Crystal  Space group  Functional  Remark  Result
Ti2NiGeIr12  P1  ML-DFT (PBEsol)  -  crystal density 19.0 g/cc
Al4Ga4IrLa2Mg  P-6m2, hexagonal  ML-r2SCAN meta-GGA  -  interband part of Im ε(ω) at a photon energy of 1 eV 35.0
O12Ra4Re2Y  R-3m, rhombohedral  ML-r2SCAN meta-GGA  -  charge-current spin polarization Pj 100 %
Fe2LiSi  Fm-3m, cubic  ML-r2SCAN meta-GGA  -  modulus of elasticity in tension 166 GPa
CuMoP2Pr  I4/mmm, tetragonal  ML-r2SCAN meta-GGA  -  interband part of Im ε(ω) at a photon energy of 5 eV 9.6
a-Al0.5Si0.29Hf0.21O1.75  -  ML-r2SCAN with HSE06's shift  a learned potential made the glass; this method failed a lab check  RI at 633 nm 1.713
AuCaPd  I4mm, tetragonal  ML-r2SCAN meta-GGA  -  electronic density of states at the Fermi level N(EF) 0.335 per eV per atom
Ca2GaPd4Si3  P-4m2, tetragonal  ML-r2SCAN meta-GGA  -  abs. cross section per particle volume (small sphere in water, 700–1350 nm) 4.20 μm²/μm³
CrS6Ti2V  R-3, rhombohedral  ML-r2SCAN meta-GGA  -  energy advantage of parallel spin alignment over the best alternative arrangement -2 meV per magnetic atom
MoO6PaPu  P-31c, trigonal  ML-r2SCAN shifted to the HSE06 gap  -  maximum theoretical PV efficiency for a 0.5-micrometer-thick absorber (direct absorption only) 25.7 %
ErGa2/Ge(001)  -  ML-r2SCAN with HSE06 band edges  this method failed a lab check; 4f levels left out  Schottky barrier height for holes 0.36 eV
AgAuCoPt  P4mm, tetragonal  ML-r2SCAN meta-GGA  -  reflectivity at 450 nm 59.2 %
Ti(0001)/ZnF2(110)  -  ML-r2SCAN+rVV10  -  interlayer distance at the interface 1.25 Å
Ca2GaNi2  Immm, orthorhombic  ML-r2SCAN meta-GGA  -  crystal density 4.64 g/cc
As3KO8  P-3, trigonal  ML-r2SCAN shifted to the HSE06 gap  -  static electronic birefringence 0.036
GeO5Sm2  Pnma, orthorhombic  ML-r2SCAN meta-GGA  -  high-frequency edge of the phonon DOS 811 cm^-1